Estimates for ideal, clean interfaces

crystal  method  remark  work of interfacial separation [J m⁻²]
Ni3Si(110) [Pm-3m] on top of Be(0001) [P6_3/mmc]  ML-r2SCAN+rVV10  -  4.4
Fm-3m ThGe(100) on I41/amd YVO4(110)  ML-r2SCAN+rVV10  this method failed a lab check: work of separation  1.05
LaMg3(100) [Fm-3m] on top of ZnGa2Se4(100) [I-4]  ML-r2SCAN+rVV10  this method failed a lab check: work of separation  1.7
CuS2(100) [Pa-3] on top of CoB(210) [Pnma]  ML-r2SCAN+rVV10  -  1.54
I4/mcm Ta2Si(211) on I4/mmm TaNi2(001)  ML-r2SCAN+rVV10  -  4.78
ScPd3(100) [Pm-3m] on top of AlInN2(100) [Pmc2_1] [wurtzite (11-20)]  ML-r2SCAN+rVV10  this method failed a lab check: work of separation  3.67
Ni3S2(01-12) [R32] on top of FeCo(110) [Pm-3m]  ML-r2SCAN+rVV10  -  3.19
Al(100) [Fm-3m] on top of Sr2NBr(10-14) [R-3m]  ML-r2SCAN+rVV10  this method failed a lab check: work of separation  1.04
NiAl(110) [Pm-3m] on top of ZnV2O6(201) [C2/m]  ML-r2SCAN+rVV10  this method failed a lab check: work of separation  1.44
RbAu(100) [Pm-3m] on top of KMgH3(100) [Pm-3m]  ML-r2SCAN+rVV10  -  0.79
ScPt(110) [Pm-3m] on top of YSi2(103) [I4_1/amd]  ML-r2SCAN+rVV10  -  2.17
P63/mmc V2AlC(0001) on Amm2 BaTiO3(100)  ML-r2SCAN+rVV10  this method failed a lab check: work of separation  3.19